# Machine-learning estimates for real and hypothetical materials (not first-principles results)

Task: estimate the ML-r²SCAN+rVV10 result for Ba3 Bi4 Mn2 in C2/m.
Answer: ε″ (interband, 1.5 eV) 8.4

Task: estimate the ML-DFT-r2SCAN result for Ni1 Sn1 Y1 Zr2 in P1.
Answer: ε″ (interband, 1.5 eV) 23.4

Task: estimate the ML-DFT-r2SCAN result for Mn1 Sb2 Zr6 in P-62m.
Answer: ε″ (interband, 1.5 eV) 28.5

Task: estimate the ML-r²SCAN+U result for O6 Rh2 Tc1 in P42/mnm.
Answer: ε″ (interband, 1.5 eV) 10.2

Q: What does ML-r²SCAN+rVV10 give for Al6 Sb2 Zn1 in P-62m?
A: The ε″ (interband, 1.5 eV) is 57.9.

Q: What does ML-DFT-r2SCAN give for Ag6 Ga4 Y1 in P-6m2?
A: The ε″ (interband, 1.5 eV) is 21.0.

Q: What does ML-DFT-r2SCAN give for Cu1 In1 Pd1 Pt1 in F-43m?
A: The ε″ (interband, 1.5 eV) is 8.6.

Q: What does ML-DFT-r2SCAN give for Sr3Cu2Ba9 in Immm?
A: The ε″ (interband, 1.5 eV) is 13.7.

Q: What does ML-r²SCAN+rVV10 give for La2 Sb4 Y1 Zr1 in P2/m?
A: The ε″ (interband, 1.5 eV) is 12.1.

Task: estimate the ML-DFT-r2SCAN result for CoMnRhZn in F-43m.
Answer: ε″ (interband, 1.5 eV) 29.7

Q: What does ML-DFT-r2SCAN give for Au1 Ni1 Zn5 in P4/mmm?
A: The ε″ (interband, 1.5 eV) is 14.0.

Task: estimate the ML-DFT-r2SCAN result for Al2 Hf1 Pd2 Sc1 Zr2 in F-43m.
Answer: ε″ (interband, 1.5 eV) 23.7

Q: What does ML-DFT-r2SCAN give for As4 Pt2 Ti3 Y1 in P63/mmc?
A: The ε″ (interband, 1.5 eV) is 21.1.

Q: What does ML-DFT-r2SCAN give for Ga4 Pd2 Rh1 in C2/m?
A: The ε″ (interband, 1.5 eV) is 19.4.

Task: estimate the ML-DFT-r2SCAN result for Ba2NiIn in Pmm2.
Answer: ε″ (interband, 1.5 eV) 15.8

Q: What does ML-r²SCAN+rVV10 give for Nb1 S12 Ta3 W2 in P3m1?
A: The ε″ (interband, 1.5 eV) is 1.15.

Q: What does ML-DFT-r2SCAN give for Hg1 Nb5 P1 S7 in P6322?
A: The ε″ (interband, 1.5 eV) is 6.04.

Task: estimate the ML-DFT-r2SCAN result for Hf2 La1 Mg1 in P-3.
Answer: ε″ (interband, 1.5 eV) 32.0

Q: What does ML-DFT-r2SCAN give for Ru2Mo2Fe2N in C2/m?
A: The ε″ (interband, 1.5 eV) is 42.7.

Q: What does ML-DFT-r2SCAN give for Ag1 Ba2 Ni5 in I4/mmm?
A: The ε″ (interband, 1.5 eV) is 20.0.

Task: estimate the ML-DFT-r2SCAN result for Nb2VRh9 in P4/mmm.
Answer: ε″ (interband, 1.5 eV) 56.1

Task: estimate the ML-DFT-r2SCAN result for LaNiSi2 in Cmcm.
Answer: ε″ (interband, 1.5 eV) 18.4

Q: What does ML-DFT-r2SCAN give for Al2 In3 Mo10 Zn1 in P4/mmm?
A: The ε″ (interband, 1.5 eV) is 31.2.

Q: What does ML-DFT-r2SCAN give for As1 Sb1 U1 in P4/nmm?
A: The ε″ (interband, 1.5 eV) is 22.4.

Q: What does ML-DFT-r2SCAN give for Au2 Ca1 Pd5 in I4/mmm?
A: The ε″ (interband, 1.5 eV) is 23.0.

Task: estimate the ML-DFT-r2SCAN result for Mg4 Pd3 Ru2 in P-3m1.
Answer: ε″ (interband, 1.5 eV) 25.7

Task: estimate the ML-DFT-r2SCAN result for Si1 W3 Zr2 in P4332.
Answer: ε″ (interband, 1.5 eV) 33.5

Task: estimate the ML-DFT-r2SCAN result for Hf2TaNb3Sb3 in P4/nmm.
Answer: ε″ (interband, 1.5 eV) 27.1

Q: What does ML-DFT-r2SCAN give for Hf1 Mg2 N6 Ti3 in R3m?
A: The ε″ (interband, 1.5 eV) is 1.82.

Task: estimate the ML-r²SCAN+rVV10 result for Ba4 Cu2 In1 Rh1 in P-6m2.
Answer: ε″ (interband, 1.5 eV) 15.0

Q: What does ML-DFT-r2SCAN give for Hf7 Sn2 in P-31m?
A: The ε″ (interband, 1.5 eV) is 26.7.

Q: What does ML-DFT-r2SCAN give for Bi1 Hf1 P2 Ti1 in P2/m?
A: The ε″ (interband, 1.5 eV) is 19.2.